Properties predicted by machine learning for real and hypothetical materials.

* indium selenide (In2Se5) (No. 36): ML-r2SCAN+rVV10 bulk modulus 22.9 GPa
* As2CaF4S2 (No. 139): ML-r²SCAN hole mass 0.47 m_e
* ordered Ta2Se0.5S0.5 (No. 99): ML-r²SCAN phonon-limited resistivity at 300 K 68 μΩ cm
* barium zinc molybdenum fluoride (BaZnMo2F11) (No. 146): ML-r2SCAN+U+rVV10 mean electron mass 13.9 m_e
* P-3m1 CaCd2As2(10-11) on C2/c SrAl4O7(100): ML-r2SCAN+rVV10 with HSE06 band edges valence offset (film less substrate) 3.66 eV
* ScRu on GaAs(001): ML-r²SCAN interface energy -0.37 J/m²
* Sr4Ca2V5MoO18 (P4/mmm): ML-r²SCAN plasma frequency 2.27 eV
* thallium rhodium oxide (TlRh2O4) (No. 11), (2 1 0) facet: ML-RPBE adsorption energy of N by RPBE 0.95 eV
* strontium iridium antimonide (Sr3IrSb3) (No. 12): ML-r2SCAN+rVV10 bulk modulus 47.1 GPa
* ZnZrN2 (P3m1), Li on Zn's site: ML-DD-RSH-CAM (remark: further charges may be stable) transition level above valence band (0/-1) 0.07 eV
* K2Po4Rb2Zr (No. 195): ML-r²SCAN hole mass 2.72 m_e
* La2MnTiS6 (P21/c): ML-HSE06+D3 (remark: without LO-TO splitting) top optical phonon 366 cm-1
* cesium manganese telluride (Cs2MnTe2) (No. 72), (0 1 0) facet, from the bulk band edges: ML-HSE ionization energy 3.78 eV
* barium gallium germanide (Ba3Ga2Ge4) (No. 63), (0 1 0) facet: ML-r²SCAN work function 2.15 eV
* rubidium protactinium fluoride (Rb3PaF8) (No. 15): ML-r²SCAN predicted band gap 4.74 eV
* Co71Ti11B18 metallic glass: ML-r²SCAN (remark: a learned potential made the glass) formation energy -0.05 eV/atom
* Fm-3m BaS(100) on F-43m TiCoSb(110): ML-r2SCAN+rVV10 (remark: this method failed a lab check) work of separation 0.93 J/m²
* Os(0001) on CaO(001) (rock salt structure): ML-r2SCAN+rVV10 (remark: this method failed a lab check) work of separation 0.97 J/m²
* lanthanum copper aluminum silicide (La3CuAl3Si2) (No. 189): ML-r²SCAN plasma frequency 2.81 eV
* praseodymium scandium niobium oxide (Pr7ScNb8O32) (No. 5), interstitial O: ML-r2SCAN with HSE06 band edges (remark: further charges may be stable; 4f levels left out) transition level above valence band (+1/0) 1.06 eV
* Ta3V2Re (Cmmm): ML-r²SCAN shear modulus 85 GPa
* Cu5La2Pd2PtSr (No. 187): ML-r²SCAN plasma frequency 3.85 eV
* intermetallic NaCu2Sn (No. 164), (0001) facet: ML-r²SCAN surface energy 0.29 J/m2
* single-layer Sb2Te3/WSi2(110) interface: ML-r2SCAN+rVV10 unrelaxed work of separation 1.38 J/m²